These calculated values have been blurred a little, so none is exact

β-Si3N4, complex of an empty Si lattice site and O at an interstitial site at nearest-neighbour separation by approximate HSE06 (remark: v_Si–O_i(-1) can rearrange into a lower defect; v_Si–O_i(-2) can rearrange into a lower defect; v_Si–O_i can rearrange into a lower defect) -> energy of the -1/-2 transition below the conduction band bottom 3.86 eV